Machine-learning estimates, not calculations

With estimated HSE06, we obtain for tungsten on the zirconium site beside a phosphorus atom occupying an oxygen site in m-ZrO2 a binding energy of the pair in charge state -2 of 0.54 eV.